Estimates, from a fitted model

Columns: ML-estimated Debye temperature [K]; ML-estimated bulk modulus [GPa]
Pt2Ce, 223 159
TiGe7, 357 85
BaSe2Bi2, 161 39.4
Sn6Ti6Y, 372 104
TiSi0.5C0.5, 714 179
Pd2NaSi2, 297 99
BLaOSSe, 215 37.7
Ni3GaSi, 380 174
Ca5Sb1.5As1.5, 292 42.9
RhGaCu2, 364 167
BaRu2Mg2, 209 59
AuGe2As2, 226 56
Ba0.42Ni4Sb4.96Sn7.04, 269 84
CrNa5Cl8 (Cmmm, #65), 258 22.8
Cu2InSb2Se2O4, 246 57
EuAu0.465Cu1.395P2, 263 80
Yb3Co5O12, 463 187
MoAs, 440 178
EuCu2As1.92Sb0.08, 230 63
Li2AgAs, 300 54
Ba2Cu2MgS2O2, 314 73
Al0.92Au0.08Br3, 115 8.3
EuOs4P12, 466 181
Ba2LaAg5Se6, 191 47.0